Wherever a method is named below, the value is a machine-learned estimate of what it would give, not a calculation or measurement. Some random noise has been added.

The impurity-modified work of separation for the Pb(111)/X1 oxyorthosilicate-type La2SiO5(100) junction incorporating C at an areal density of 12.4 nm^-2 (remark: not checked against measurements), according to surrogate r2SCAN, is about 0.07 J/m2.
What does surrogate r2SCAN give for the relaxed separation work of Zn(0001) on CrB-type NbB(111) with 6.1 Zr atoms per square nanometre where the two meet (remark: not checked against measurements)? 3.0 J/m².
The predicted relaxed adhesion energy (work per area to split the interface, minimized over which surface keeps the impurity) for an overlayer of RuAl(110) on VC(001) (rock salt structure) with 6.5 atoms of S per square nanometre at the buried interface (remark: not checked against measurements), using surrogate r2SCAN, is about 0.25 J/m².
Property: interfacial work of separation; system: Pb-ended tetragonal perovskite-type PbTiO3(100) covered first with an amount of H equivalent to 0.81 ML and then with Cr(110) (remark: this method failed a lab check: a work of adhesion's change between two substrates); surrogate r2SCAN+rVV10 value: about 0.57 J/m².
Estimated separation energy per unit area (after relaxation, impurity kept on the side that minimizes the energy) for Ni(001) on Ta-ended TaN(0001) (ε-TaN structure) with 1.3e15 atoms/cm² of Cr between them (remark: not checked against measurements) (surrogate r2SCAN): 5.00 J/m².
With surrogate r2SCAN+rVV10, the interfacial work of separation (both surfaces relaxed, impurity retained by the one that binds it more strongly) for the Na(110)/ruthenium diboride-type OsB2(110) junction incorporating 3.6 H atoms per square nanometre (remark: this method has passed no lab check, and failed one on pairs that react) is about 1.89 J/m2.
When Ru-ended RuSi(111) (caesium chloride structure) coated with Na(110), with an amount of N equivalent to 1.33 ML at the boundary (remark: not checked against measurements) is treated with surrogate r2SCAN, the relaxed work of separation (cost per unit area of detaching the film, with the impurity on the more favourable face) is 1.4 J/m².
